{"formula": "Rh7Ru2Sc3", "sg": "R-3m, No. 166", "xc": "ML-r2SCAN meta-GGA", "intraband plasma frequency [eV]": 3.55}